Predictions of a model fitted to DFT for known or invented materials

Crystal, Symmetry, Theory, rms Fermi velocity ⟨v_F²⟩^(1/2) [×10⁵ m/s]
CuSi5, I4/mcm, ML-DFT (r2SCAN), 6.76